{"formula": "Nb₂CS₂ contact to SnSe₂ monolayer", "xc": "ML-r2SCAN+rVV10 with HSE06 band edges", "remark": "this method failed a lab check", "electron barrier [eV]": 0.64}